| compound | symmetry | functional | ħω_p [eV] |
|---|---|---|---|
| monoclinic Pd6Pt2Cu | C2/m, no. 12 | ML-r2SCAN | 4.41 |